Surrogate-model predictions

With ML-predicted HSE06, we obtain for B on Hf's site next to Zr on Hf's site in monoclinic HfO2 [P21/c] a binding energy for E_F at midgap (positive means attraction) of 0.09 eV. With estimated HSE06, we obtain for a carbon–calcium defect pair (C_Al–Ca_Al) in wurtzite aluminium nitride (remark: shallow levels aren't counted) an ε(0/+) − E_v of 1.04 eV. With ML-estimated HSE06, we obtain for a hafnium–strontium defect pair (Hf_Ga–Sr_Ga) in α-gallium mononitride a binding energy for (Hf_Ga–Sr_Ga)× from Hf_Ga• + Sr_Ga′ (positive means attraction) of 0.54 eV. With ML-HSE06, we obtain for a silver–scandium defect pair (Ag_C–Sc_Si) in 4H-carborundum a binding energy for (Ag_C–Sc_Si)′′ from Ag_C′ + Sc_Si′ (positive means attraction) of 0.41 eV. Calculations on P on Ga's site next to interstitial N in β-Ga2O3 [C2/m] with surrogate HSE06 yield a binding energy for (P_Ga–Nᵢ)• from P_Ga•• + Nᵢ′ (positive means attraction) of 1.69 eV. Calculations on Cu on Zn's site next to interstitial Cr in wurtzite ZnO [P63mc] with estimated HSE06 (remark: shallow levels aren't counted) yield an E_c − ε(0/+) of 0.37 eV. Calculations on an indium–palladium defect pair (In_Si–Pd_Si) in diamond cubic elemental silicon [#227] with ML-predicted HSE06 yield a binding energy for E_F at the CBM (positive means attraction) of 0.3 eV. With ML-r2SCAN, we obtain for oxygen-vacancy-assisted migration of oxygen-site selenium in corundum aluminum(III) oxide (q=0) a migration barrier of 4.87 eV.